Estimated by a model fitted to DFT

| Crystal | Space group | System | Functional | Result |
|---|---|---|---|---|
| wurtzite BeO | P63mc | Ge substituting for Be paired with a Mg_Be substitution | estimated HSE06 | binding energy of the 0 complex 0.32 eV |
| β-Ga2O3 | - | B at a site normally held by Ga as a nearest neighbour of F substituting for O | estimated HSE06 | binding energy (positive if they attract) (B_Ga(0) + F_O(+1) → B_Ga–F_O(+1)) 0.49 eV |
| wurtzite GaN | - | As at a site normally held by Ga and the V_Ga defect side by side | surrogate HSE06 | stabilization energy of the pair in As_Ga(+2) + v_Ga(-2) → As_Ga–v_Ga(0) 2.48 eV |
| rhombohedral LaAlO3 | R-3c | nearest-neighbor pair of substitutional silicon on the aluminum sublattice and a Lu_Al substitution | ML-HSE06 | complex binding energy with E_F at mid-gap 0.13 eV |
| zinc-blende GaSb | - | 1NN complex of Sc substituting for Ga with the W-on-Ga substitution | ML-predicted HSE06 | charge-conserving binding energy for Sc_Ga(0) + W_Ga(0) → Sc_Ga–W_Ga(0) 0.08 eV |
| corundum (Al2O3) | - | first-neighbour pair formed by the Ge_Al substitutional defect and substitutional S on the O site | surrogate HSE06 | fixed-charge binding energy for Ge_Al(+1) + S_O(+2) → Ge_Al–S_O(+3) -0.56 eV |
| zinc-blende InP | - | interstitial Fe and a single C atom replacing P on neighbouring sites | ML-estimated HSE06 | energy lowering upon pairing, C_P(-1) + Fe_i(+1) → C_P–Fe_i(0) 0.65 eV |
| Si2N2O | Cmc21 | nearest-neighbor pair of Zr replacing a Si atom and As substituting for N | ML-HSE06 | charge-conserving binding energy for As_N(+2) + Zr_Si(0) → As_N–Zr_Si(+2) 1.07 eV |